CuAu-type NbIr(100) contact on rhombohedral GeSb2Te4(0001) / ML-r2SCAN+rVV10 with HSE06 band edges (remark: this method failed a lab check) / electron injection barrier: 0.1 eV
P63/mmc Ta4AlC3(0001) on Fm-3m LiF(100), fit 2 / ML-r2SCAN+rVV10 with HSE06 band edges (remark: this method failed a lab check) / electron injection barrier: 5.1 eV
A15 Cr3Si(110) contact on tetragonal KGa3(112) / ML-r2SCAN+rVV10 with HSE06 band edges (remark: this method failed a lab check) / electron injection barrier: 0.4 eV
P6422 TaSi2(10-11) on Pbcn Rh2S3(100) / ML-r2SCAN+rVV10 with HSE06 band edges (remark: this method failed a lab check) / electron injection barrier: 0.4 eV
Pm-3n Nb3Te(100) on Fm-3m Ba2MgWO6(100) / ML-r2SCAN+rVV10 with HSE06 band edges (remark: this method failed a lab check) / electron injection barrier: 0.6 eV
Pnma ZrGe(001) on Pmc21 AlGaN2(010) [wurtzite (10-10)] / ML-r2SCAN+rVV10 with HSE06 band edges (remark: this method failed a lab check) / electron injection barrier: 1.9 eV
CuAu-type NbIr(101) contact on rhombohedral MgAl2Se4(0001) / ML-r2SCAN+rVV10 with HSE06 band edges (remark: this method failed a lab check) / electron injection barrier: 0.2 eV
Fm-3m Pt(110) on I-42d CdSnP2(110) / ML-r2SCAN+rVV10 with HSE06 band edges (remark: this method failed a lab check) / electron injection barrier: 0.4 eV
body-centered cubic Mo(110) contact on rhombohedral Sb2Te2Se(0001) / ML-r2SCAN+rVV10 with HSE06 band edges (remark: this method failed a lab check) / electron injection barrier: -0.2 eV
cubic YH2(110) contact on rhombohedral NaErS2(0001) / ML-r2SCAN+rVV10 with HSE06 band edges (remark: this method failed a lab check; 4f levels left out) / electron injection barrier: 0.1 eV
tetragonal Mo2N(100) contact on SrCrO4(101) (I41/amd) / ML-r2SCAN+rVV10 with HSE06 band edges (remark: this method failed a lab check) / electron injection barrier: 0.2 eV
hexagonal Nd(0001) contact on InSe(0001) (P-6m2) / ML-r2SCAN+rVV10 with HSE06 band edges (remark: this method failed a lab check; 4f levels left out) / electron injection barrier: 0.7 eV
rutile-type RuO2(110) contact on rhombohedral NaTlO2(10-11) / ML-r2SCAN+rVV10 with HSE06 band edges (remark: this method failed a lab check) / electron injection barrier: 0.0 eV
orthorhombic TiGe2(010) contact on cubic AlP(110) / ML-r2SCAN+rVV10 with HSE06 band edges (remark: this method failed a lab check) / electron injection barrier: 0.7 eV
orthorhombic Pt3Ge2(001) contact on anosovite-type Ta3N5(001) / ML-r2SCAN+rVV10 with HSE06 band edges (remark: this method failed a lab check) / electron injection barrier: 0.5 eV
Fm-3m VH2(111) on Cmc21 C2N2O(100) / ML-r2SCAN+rVV10 with HSE06 band edges (remark: this method failed a lab check) / electron injection barrier: 2.6 eV
tetragonal TiAl(101) contact on orthorhombic GdScO3(001) / ML-r2SCAN+rVV10 with HSE06 band edges (remark: this method failed a lab check; 4f levels left out) / electron injection barrier: 2.1 eV
D019 Ti3Al(0001) contact on orthorhombic Ag2BaSnSe4(010) / ML-r2SCAN+rVV10 with HSE06 band edges (remark: this method failed a lab check) / electron injection barrier: 0.7 eV
hexagonal Pt2B(0001) contact on B3 BeTe(110) / ML-r2SCAN+rVV10 with HSE06 band edges (remark: this method failed a lab check) / electron injection barrier: 1.5 eV
P4/nmm CuMnAs(110) on P42/mnm MgF2(110), fit 4 / ML-r2SCAN+rVV10 with HSE06 band edges (remark: this method failed a lab check) / electron injection barrier: 2.5 eV
rutile-type IrO2(101) contact on cubic TiNiSn(110) / ML-r2SCAN+rVV10 with HSE06 band edges (remark: this method failed a lab check) / electron injection barrier: 0.2 eV
tetragonal MoO2(001) contact on rhombohedral NaHF2(01-12) / ML-r2SCAN+rVV10 with HSE06 band edges (remark: this method failed a lab check) / electron injection barrier: 2.6 eV
hexagonal Nb3Se4(10-10) contact on B3 BeTe(110) / ML-r2SCAN+rVV10 with HSE06 band edges (remark: this method failed a lab check) / electron injection barrier: 1.2 eV
cubic MgAg(100) contact on rhombohedral B6P(01-12) / ML-r2SCAN+rVV10 with HSE06 band edges (remark: this method failed a lab check) / electron injection barrier: 1.3 eV
I4/mmm WSi2(101) on Pnma GdScO3(110) / ML-r2SCAN+rVV10 with HSE06 band edges (remark: this method failed a lab check; 4f levels left out) / electron injection barrier: 2.5 eV
hexagonal NbSe2(0001) contact on cubic MnS(100) / ML-r2SCAN+rVV10 with HSE06 band edges (remark: this method failed a lab check) / electron injection barrier: 2.3 eV
hexagonal Yb3Si5(10-10) contact on cubic BP(110) / ML-r2SCAN+rVV10 with HSE06 band edges (remark: this method failed a lab check) / electron injection barrier: 1.3 eV
cubic TiN(100) contact on α-NdB3O6(10-1) / ML-r2SCAN+rVV10 with HSE06 band edges (remark: this method failed a lab check; 4f levels left out) / electron injection barrier: 2.4 eV
orthorhombic Mo2C(010) contact on rhombohedral RbErO2(10-14) / ML-r2SCAN+rVV10 with HSE06 band edges (remark: this method failed a lab check; 4f levels left out) / electron injection barrier: 1.2 eV
face-centered cubic Au(100) contact on orthorhombic YCrO3(001) / ML-r2SCAN+rVV10 with HSE06 band edges (remark: this method failed a lab check) / electron injection barrier: 2.7 eV
CuAu-type NbIr(101) contact on cubic ZrO2(111) / ML-r2SCAN+rVV10 with HSE06 band edges (remark: this method failed a lab check) / electron injection barrier: 1.2 eV
cubic TiC(100) contact on hexagonal CaTa4O11(11-20) / ML-r2SCAN+rVV10 with HSE06 band edges (remark: this method failed a lab check) / electron injection barrier: 1.8 eV